Machine-learning estimates, not calculations

crystal	theory	remark	work of separation W_sep [J m-2]
P42/mnm TiO2(110) on Pnma YCuS2(100)	surrogate r2SCAN+rVV10	-	1.4
cubic HoHg (110)/cubic Si (100)	surrogate r2SCAN+rVV10	this method failed a lab check: work of separation	2.3
I4/mcm SrS2(100) on I-42m Cu2HgSiTe4(103)	surrogate r2SCAN+rVV10	-	0.7
W (100) [Im-3m]/orthorhombic TaB (001)	surrogate r2SCAN+rVV10	-	6.1
cubic CaF2 (111)/hexagonal YSF (0001)	surrogate r2SCAN+rVV10	-	1.2
orthorhombic ZrSi2 (001)/orthorhombic RuB2 (001)	surrogate r2SCAN+rVV10	-	3.7
cubic DyH2 (110)/tetragonal CoPt (001)	surrogate r2SCAN+rVV10	-	2.7
cubic FeCo (110)/hexagonal YSi2 (10-10)	surrogate r2SCAN+rVV10	-	3.3
cubic Au (100)/cubic AlP (110)	surrogate r2SCAN+rVV10	this method failed a lab check: work of separation	1.6
orthorhombic LaAsTe (001)/cubic ZnS (110)	surrogate r2SCAN+rVV10	-	0.6
orthorhombic PtGe (011)/cubic Co2MnAl (111)	surrogate r2SCAN+rVV10	-	3.3
hexagonal Be (0001)/cubic AgBr (110)	surrogate r2SCAN+rVV10	this method failed a lab check: work of separation	1
cubic Cr (110)/cubic Ti3AlN (110)	surrogate r2SCAN+rVV10	-	3.7
monoclinic Ir4Si5 (100)/TiSi2 (010) [Cmcm]	surrogate r2SCAN+rVV10	-	3
Pm-3m MgPd(111) on Pnnm NiSb2(010)	surrogate r2SCAN+rVV10	-	2.1
La (001) in contact with TaN-terminated TaN (0001) (ε-TaN type)	surrogate r2SCAN+rVV10	this method has passed no lab check, and failed one on pairs that react	3.4